Estimated by a model fitted to DFT

{"compound": "bixbyite In2O3", "system": "first-neighbour pair formed by Ca at a site normally held by In and substitutional Ca on the In site", "method": "ML-predicted HSE06", "remark": "shallow levels aren't counted", "transition level above valence band (+1/0) [eV]": 0.64}